Calculated results with some random noise added

- zircon-type hafnium(IV) silicate, F_O–Al_Si center: approximate HSE06 hybrid DFT (remark: Al_Si–F_O(-2) has rearranged away from the named sites; the host may rearrange around Al_Si–F_O(-2)) transition level above valence band (0/-2) 6.28 eV
- m-hafnium(IV) oxide, Ti_Hf–Al_Hf center: approximate HSE06 hybrid DFT transition level above valence band (-1/-2) 3.97 eV
- 4H-SiC (space group P63mc), As on Si's site next to Cl on C's site: approximate HSE06 hybrid DFT transition level above valence band (0/-1) 3.86 eV
- bixbyite In2O3 (space group Ia-3), Hf on In's site next to a vacancy of O: approximate HSE06 hybrid DFT transition level above valence band (+2/+1) 2.02 eV
- h-boron nitride (space group P6₃/mmc), Si_B–O_N center: approximate HSE06 hybrid DFT (remark: O_N–Si_B(-2) may not be converged) transition level above valence band (0/-2) 5.65 eV
- monoclinic indium gallium zinc oxide (InGaZnO₄) (space group P2/m), Vac_Ga–W_In center, ordered alloy phase: approximate HSE06 hybrid DFT (remark: W_In–v_Ga can rearrange into a lower defect) transition level above valence band (+2/+1) 1.15 eV
- theta-aluminum(III) oxide, N_O–Ga_Al center: approximate HSE06 hybrid DFT transition level above valence band (+3/+1) 0.01 eV
- hexagonal lanthanum sesquioxide, Vac_O–Vac_O center: approximate HSE06 hybrid DFT transition level above valence band (+1/0) 4.73 eV
- HfZrO4 (space group Pc), Mg on Hf's site, an ordered alloy: approximate HSE06 hybrid DFT transition level above valence band (-1/-2) 1.61 eV
- monoclinic zirconium(IV) oxide, Oᵢ–Ge_Zr center: approximate HSE06 hybrid DFT transition level above valence band (0/-2) 2.76 eV
- bromellite (beryllium monoxide), Vac_Be–Vac_Be center: approximate HSE06 hybrid DFT (remark: v_Be–v_Be can rearrange into a lower defect) transition level above valence band (0/-1) 2.11 eV
- alpha-quartz silicon(IV) oxide, Cuᵢ: approximate HSE06 hybrid DFT transition level above valence band (+2/+1) 1.21 eV
- 2H-moly disulfide, Cl_S–Cl_S center: approximate HSE06 hybrid DFT (remark: at or just beyond a band edge in HSE06) transition level above valence band (0/-1) 1.75 eV